glassy Ti–Nb–Ta–Ge–O (18.6 at.% Ti, 6.3 at.% Nb, 4.1 at.% Ta, 2.5 at.% Ge and 68.4 at.% O) by ML-r2SCAN meta-GGA (remark: a learned potential made the glass) => static relative permittivity 24.5
Cs2BaTlF6 [R-3] by ML-r2SCAN meta-GGA => electron effective mass 1.89 m₀
InBi2O4I [P4/mmm] by ML-r2SCAN meta-GGA => effective mass of a hole (m*h) 0.83 m₀
amorphous SiO2/HfO2 with an oxide layer of 50% Ba and 50% Sm by ML-r2SCAN meta-GGA (remark: a learned potential made the glass; this method failed a lab check; the HfO2 is largely crystalline) => ΔVth -1.003 V
ZrIr2/Si(111) stack by ML-r²SCAN with HSE06 band edges (remark: this method failed a lab check) => electron barrier height 0.53 eV
MgBe12ZnC4N4 [P21/c] by ML-r2SCAN meta-GGA => electron effective mass 0.52 m₀
BiCr2O4 [Pnma], (010) surface, from the bulk band edges by ML-r²SCAN+U => VBM depth below vacuum 4.48 eV
K2AgAuCl6 [I4/mmm] by ML-r²SCAN and r²SCAN+rVV10 => ε(0) 13.7
KCa6V4O17 [C2/m], (111) surface by ML-BEEF-vdW, on RPBE's structures => BEEF-vdW oxygen adsorption energy E_ads 2.35 eV
TmMoO4F [P2_1/c] by ML-r2SCAN meta-GGA (remark: 4f levels left out) => predicted energy band gap 4.12 eV
Hg2PbGeP4 [I-4] by ML-r2SCAN meta-GGA => shear elastic modulus 31.5 GPa
Sr(001)/Sr-terminated SrZrO3(010) by ML-r²SCAN+rVV10 (remark: this method failed a lab check) => W_sep 0.88 J/m²
RbZnCl3 [Cmc2_1], (100)-oriented surface, from the bulk band edges by ML-HSE06 hybrid DFT => VBM depth below vacuum 7.58 eV
gallium suboxide [P4/nmm], (111)-oriented surface by ML-r2SCAN meta-GGA => workfunction 4.19 eV
Ag(AsCl3)2(AsCl6)2 [P21/c] by ML-r²SCAN+U+rVV10 and HSE06 => high-frequency relative permittivity 3.45
4H SiC(10-10) covered by cubic ScAs(100) by ML-r²SCAN+rVV10 with HSE06 band edges (remark: this method failed a lab check) => electron barrier height 1.68 eV
Ba3Lu on amorphous HfO2 by ML-r2SCAN meta-GGA (remark: a learned potential made the glass) => W_sep (unrelaxed) 2.73 J/m²
glassy GeAsSbSe (atomic ratio Ge:As:Sb:Se = 15:4:11:70) by ML-r²SCAN+D3 (remark: a learned potential made the glass) => formation energy E_f -0.13 eV atom⁻¹
K2Na3Mg3H22PtRh3 [P-1], point defect Si_{H} by ML-DD-RSH-CAM (remark: further charges may be stable) => trap level Et − Ev (1−/0) 3.28 eV
monolayer PtTe2 on VS2 by ML-r²SCAN+rVV10 with HSE06 band edges (remark: this method failed a lab check) => electron barrier height 0.91 eV
glassy Si–Ta–Mg–O–N (21.3 at.% Si, 11 at.% Ta, 4.4 at.% Mg, 40.5 at.% O and 22.8 at.% N) by an ML model of a learned potential => density (d) 4.53 g/cc
Si6BPC4 [Ccc2] by ML-HSE06 hybrid DFT => predicted energy band gap 1.44 eV
Sc3USe3O [Pnma] by ML-HSE06 hybrid DFT => predicted energy band gap 0.00 eV
PbZr0.5Ge0.5O3/K0.5Na0.5Ta0.25Nb0.75O3 on CaZrO3(001) by an ML model of a dielectric-dependent hybrid+SOC (remark: this method failed a lab check) => CBO (K0.5Na0.5Ta0.25Nb0.75O3 − PbZr0.5Ge0.5O3) -0.88 eV
Zn4PbSe5 [Cm] by ML-r²SCAN and PBEsol+U => ε(0) 17.2
HgAgLi2Se2 [C2/m] by ML-r²SCAN+rVV10 => effective mass of a hole (m*h) 0.61 m₀
La2Pt5Ga3 [Ibam] by ML-r2SCAN meta-GGA => ΔHf -1.04 eV atom⁻¹
ScPd3 [Pbca] by ML-GGA-PBEsol => predicted energy band gap 0.00 eV
TlPb deposited on HfO2 by ML-r2SCAN meta-GGA (remark: a learned potential made the glass; this method failed a lab check) => metal gate effective work function 3.98 eV
Sr2Rh2As [Fdd2] by ML-r2SCAN meta-GGA => predicted energy band gap 0.00 eV
VMnAs2 [Pnnm], (221)-oriented surface by ML-r2SCAN meta-GGA => surface energy per unit area 1.09 J/m²
glassy Y–W–O (26.1 at.% Y, 8.7 at.% W and 65.2 at.% O) by ML-r2SCAN meta-GGA (remark: a learned potential made the glass) => static relative permittivity 17.7